Estimates, from a fitted model

Each compound, then its ML-estimated isotropic shear modulus [gigapascals]
Cs2ZnV2O6Cl2 13.2
PSbS5 10.1
Ba2TaN3 32.9
ZrNiMo 61
Ge0.9Ti0.1O2 59
Ba0.92Ni4Sb3Sn9 40.4
Ti3Si0.38Ge0.62C2 133
AgH 19.0
InCdTlSe3 13.1
W23Ga5.7Sn0.3 (Fm-3m) 119
Ti6TbSiC4 123
Sc4Cr2Ge5 68
ScFe3Ba2O8 63
YbP0.7As0.3 37.6
MnB2C2 134
CPO4 19.5